Values estimated by a neural network for real and hypothetical materials (not first-principles results)

Crystal & Symmetry & Case & Method & Remark & Result \\
\hline
Zn₂Mn(SO₄)₂ & P2₁/c, no. 14 & 300 K & ML-r2SCAN+U & - & lattice contribution to thermal conductivity in the isotopically pure limit 1.54 W/mK \\
TiNbAl & Pnma, no. 62 & - & ML-DFT-r2SCAN & - & Drude plasma energy ħΩ_p 2.55 eV \\
Sr₃Ga₂P₄ & C2/c, no. 15 & - & ML-r2SCAN and r2SCAN+rVV10 & - & clamped-ion dielectric permittivity ε(∞) 8.2 \\
La₅InSe₄(210) surface & I4/m, no. 87 & - & ML-r2SCAN+rVV10 & - & surface energy 0.75 J m-2 \\
Ba₂Zn₂Bi₂O & P6₃/mmc, no. 194 & Bi–Zn antisite pair, charge: 0 & ML-r2SCAN+rVV10 & - & ΔE for site exchange of a nearby atom pair 2.68 eV \\
Zn₃TeS₂ & Cc, no. 9 & substitutional copper impurity at the zinc site (CuZn) & ML-DFT-HSE06 & further charges may be stable & (0/+) defect level above the top of the valence band 0.01 eV \\
CaYGe₃(131) surface & Cmcm, no. 63 & - & ML-DFT-PBEsol & - & work function 3.83 eV \\
RbK₂Rh₉Y₃Sn₈ & P6̄m2, no. 187 & - & ML-r2SCAN+rVV10 & - & shear modulus μ 19.6 GPa \\